# Neural-network predictions for known or invented materials

HfSn3 (space group I4/mmm), (112)-oriented surface | ML-r2SCAN meta-GGA | hydrogen adsorption energy calculated with the r²SCAN functional: -0.23 eV
Y6Co26Ni3Pd (space group P-4m2), (001)-oriented surface | ML-r2SCAN meta-GGA | fluorine adsorption energy calculated with the r²SCAN functional: -2.36 eV
Ni2OAl (space group Fm-3m), (110)-oriented surface | ML-r2SCAN meta-GGA | hydrogen adsorption energy calculated with the r²SCAN functional: -0.62 eV
ZnIn2Ga3 (space group Cm), (010)-oriented surface | ML-RPBE | Ead of H using RPBE: 0.35 eV